Output of a DFT surrogate for materials that may not exist.

ML-DFT (r2SCAN) gives PdF2 (Pa-3) (remark: without LO-TO splitting) a highest zone-center phonon of 407 cm-1. ML-DFT (r2SCAN) gives Nb<sub>9</sub>O<sub>21</sub>(AsO<sub>4</sub>) (I-4, #82) (remark: without LO-TO splitting) a highest zone-center phonon of 997 cm-1. ML-DFT (r2SCAN) gives Co<sub>2</sub>MnSe<sub>4</sub> (C2/m, #12) (remark: without LO-TO splitting) a highest zone-center phonon of 264 cm-1. ML-DFT (r2SCAN) gives K<sub>5</sub>ReO<sub>6</sub> (C2/m, #12) (remark: without LO-TO splitting) a highest zone-center phonon of 739 cm-1. ML-r²SCAN+rVV10 gives SiAg<sub>4</sub>SnS<sub>6</sub> (P-1, #2) (remark: without LO-TO splitting) a highest zone-center phonon of 531 cm-1. ML-DFT (r2SCAN) gives GdZnIn (P63/mmc) (remark: without LO-TO splitting) a highest zone-center phonon of 186 cm-1. ML-DFT (r2SCAN) predicts that Pa<sub>2</sub>NbP<sub>3</sub>O<sub>12</sub> (Pnma, #62) (remark: without LO-TO splitting) has a highest zone-center phonon of 1137 cm-1. ML-hybrid DFT (HSE06) gives Sr<sub>3</sub>SnO<sub>4</sub> (I-4m2, #119) (remark: without LO-TO splitting) a highest zone-center phonon of 496 cm-1. ML-r²SCAN+U gives Ca<sub>2</sub>TaWO<sub>6</sub> (P2<sub>1</sub>/m, #11) (remark: without LO-TO splitting) a highest zone-center phonon of 802 cm-1. ML-r²SCAN+U predicts that Ni<sub>3</sub>MoO<sub>6</sub> (C2, #5) (remark: without LO-TO splitting) has a highest zone-center phonon of 805 cm-1. ML-r²SCAN0 predicts that YBe<sub>2</sub>F<sub>7</sub> (Pa-3, #205) (remark: without LO-TO splitting) has a highest zone-center phonon of 936 cm-1. ML-DFT (r2SCAN) gives BaCaGe<sub>2</sub>Se<sub>2</sub>O<sub>12</sub> (P-1, #2) (remark: without LO-TO splitting) a highest zone-center phonon of 841 cm-1. ML-DFT (r2SCAN) gives MgZr<sub>3</sub>O<sub>4</sub>N<sub>2</sub> (P-4m2, #115) (remark: without LO-TO splitting) a highest zone-center phonon of 733 cm-1. ML-DFT (r2SCAN) gives Rb<sub>6</sub>Tc<sub>2</sub>Ge<sub>2</sub>Pb<sub>3</sub>O<sub>17</sub> (Cmc2<sub>1</sub>, #36) (remark: without LO-TO splitting) a highest zone-center phonon of 900 cm-1. ML-DFT (r2SCAN) predicts that Ca<sub>6</sub>PdF<sub>12</sub> (R-3, #148) (remark: without LO-TO splitting) has a highest zone-center phonon of 461 cm-1. ML-DFT (r2SCAN) predicts that TbMgSi<sub>2</sub> (I4<sub>1</sub>/amd, #141) (remark: without LO-TO splitting) has a highest zone-center phonon of 450 cm-1. ML-HSEsol predicts that Cr<sub>2</sub>GeSbP<sub>3</sub>H<sub>3</sub> (Cmc2<sub>1</sub>, #36) (remark: without LO-TO splitting) has a highest zone-center phonon of 2074 cm-1. ML-DFT (r2SCAN) predicts that HfTiN<sub>2</sub>Br<sub>2</sub> (Pmm2, #25) (remark: without LO-TO splitting) has a highest zone-center phonon of 686 cm-1. ML-DFT (r2SCAN) gives Rb<sub>2</sub>HgSe<sub>2</sub> (I4/mmm, #139) (remark: without LO-TO splitting) a highest zone-center phonon of 254 cm-1. ML-r²SCAN+rVV10 gives TlYTe<sub>2</sub> (R-3m, #166) (remark: without LO-TO splitting) a highest zone-center phonon of 164 cm-1. ML-DFT (r2SCAN) gives Pr<sub>3</sub>Al<sub>5</sub>O<sub>12</sub> (P2/c, #13) (remark: without LO-TO splitting) a highest zone-center phonon of 896 cm-1. ML-r²SCAN+U gives Fe3Te10AsPH2 (P21/c) (remark: without LO-TO splitting) a highest zone-center phonon of 1729 cm-1. ML-hybrid DFT (HSE06) gives YLaO<sub>3</sub> (R3c, #161) (remark: without LO-TO splitting) a highest zone-center phonon of 601 cm-1. ML-DFT (r2SCAN) gives NbVSi3 (R-3) (remark: without LO-TO splitting) a highest zone-center phonon of 445 cm-1.